Predictions of a model fitted to DFT for known or invented materials (not simulated directly).

Calculations on Pd$_3$PtS$_6$Tl$_2$ [P$\bar{3}$m1] (at T = 300 K) with ML-r2SCAN yield a heat-capacity-weighted anharmonic phonon linewidth as a percentage of frequency of 1.79.
Calculations on CsNa2Ce3S6 [R-3m] (at 300 K) with ML-r2SCAN+U yield a heat-capacity-weighted anharmonic phonon linewidth as a percentage of frequency of 2.40.
With ML-r2SCAN+rVV10, we obtain for AlBiIn$_2$S$_6$ [P2$_1$/m] (at T = 300 K) a heat-capacity-weighted anharmonic phonon linewidth as a percentage of frequency of 2.42.
With ML-r2SCAN+U, we obtain for CoOF [Imma] (at 300 K) a heat-capacity-weighted anharmonic phonon linewidth as a percentage of frequency of 1.76.
With ML-r2SCAN+rVV10, we obtain for Br$_6$I$_2$Nb$_3$Sb$_8$Ta [P2$_1$2$_1$2$_1$] (at T = 300 K) a heat-capacity-weighted anharmonic phonon linewidth as a percentage of frequency of 1.34.
Calculations on SbO(OF) [Pnma] (at 300 K) with ML-r2SCAN+U yield a heat-capacity-weighted anharmonic phonon linewidth as a percentage of frequency of 1.36.
Calculations on Cl$_{41}$K$_{21}$PbThZn$_7$ [R$\bar{3}$] (at T = 300 K) with ML-r2SCAN+rVV10 yield a heat-capacity-weighted anharmonic phonon linewidth as a percentage of frequency of 7.27.
With ML-r2SCAN+rVV10, we obtain for Rb4Ba4VSb3S16 [Pm] (at 300 K) a heat-capacity-weighted anharmonic phonon linewidth as a percentage of frequency of 6.09.
With ML-r2SCAN, we obtain for Hf$_3$La$_4$O$_{18}$Ti$_2$Zr [P$\bar{1}$] (at T = 300 K) a heat-capacity-weighted anharmonic phonon linewidth as a percentage of frequency of 2.83.
With ML-r2SCAN, we obtain for BiIn$_2$O$_6$Sc [R3] (at T = 300 K) a heat-capacity-weighted anharmonic phonon linewidth as a percentage of frequency of 3.13.
Calculations on HfGeS3 [Pnma] (at 300 K) with ML-r2SCAN+rVV10 yield a heat-capacity-weighted anharmonic phonon linewidth as a percentage of frequency of 1.99.
Calculations on AlK$_2$LiP$_2$ [C2] (at T = 300 K) with ML-r2SCAN yield a heat-capacity-weighted anharmonic phonon linewidth as a percentage of frequency of 1.75.